Rough figures, taken from calculations and perturbed at random.

In the approximate r2SCAN description of diffusion of the Zr_Ni-Va_Ni complex in fluorite-type nickel disilicide (remark: In r2SCAN the search met a form with two or more host atoms on other elements' sites, 2.4 eV under the path's top; The r2SCAN search in 96 sites also met a path whose top is at only about 3.2 eV), the migration energy barrier E_mig (for transport at least along [0 1 1]) is 4.0 eV.
Our approximate r²SCAN+rVV10 with HSE06 band edges estimate of the band offset CBM(top layer) − CBM(bottom layer) for ZrSeS on ZrSSe is about -0.12 eV.
Within approximate HSE06, the E_bind (positive means attraction) for neutral pair from neutral constituents for the As_Si-P_C associate in 4H-silicon carbide (P63mc) (remark: As_Si–P_C(0) can rearrange into a lower defect) comes to 0.4 eV.
Approximate r2SCAN predicts the E_m (3D, upper bound) for Al_i diffusion in α-quartz germanium oxide (q=+3) to be 1.55 eV.
The predicted metastable (-1/-2) CTL below the CBM for F on O's site next to a vacancy of Zr in ZrSiO4 (I41/amd), using approximate HSE06, is 4.33 eV.
The impurity energy difference (In0.5Al0.5As bulk minus InP bulk) for Ge_Al or Ge_In at the In0.5Al0.5As/InP(001) interface (1.43×10¹⁴ per cm²), according to approximate HSE06, is about -0.05 eV.
For Si_i diffusion in monoclinic hafnium dioxide (q=+4), we find the approximate r2SCAN migration barrier within the (1 0 0) plane to be about 2.9 eV.
If you need the E_bind (positive means attraction) for neutral pair from neutral constituents for Al on Si's site next to Ti on Si's site in 4H-SiC (P63mc) (remark: a level of Al_Si(0) may be missing), approximate HSE06 gives -0.31 eV.
[approximate r2SCAN] The Q_d for diffusion of the Ga_Ir-Va_Ir complex in fcc iridium is about 3.93 eV.
For Se in place of Ge at the interface of GaAs on Ge(001) (1.55×10¹⁴ per cm²), approximate r2SCAN gives the band line-up shift (GaAs minus Ge) as about 0.39 eV.
Based on approximate HSE06, the substitutional impurity energy on the phosphorus site in the bulk region of InP, referenced to the principal interface site for O_As or O_P at the In0.5Ga0.5As/InP(001) interface (1.43×10¹⁴ per cm²) is estimated at 0.0 eV.
Note that the approximate r2SCAN diffusion barrier in the (0 0 1) plane (upper limit) for As_i diffusion in rutile germanium oxide (q=+5) is 2.2 eV.
